These calculated values have been blurred a little, so none is exact

crystal & symmetry & system & method & remark & result \\
\hline
HfZrO4 & Pc & Si at a site normally held by Hf in the first coordination shell of the F_O substitutional defect, an ordered alloy & approximate HSE06 & some electrons of F_O–Si_Hf(-2) may be the host's own; some electrons of F_O–Si_Hf(-3) may be the host's own & transition level above valence band (-2/-3) 5.46 eV \\
3C-SiC & - & complex of B on the C site and B in place of one C atom & approximate HSE06 & - & transition level above valence band (0/-1) 0.8 eV \\